Surrogate-model predictions

ML-estimated HSE06 predicts that the Hf_Ga-Cr_i pair in wurtzite GaN has a binding energy of the neutral pair of 0.43 eV.
ML-predicted HSE06 gives chlorine substituting for silicon paired with an O_i interstitial in 4H-SiC a neutral-state association energy of 2.81 eV.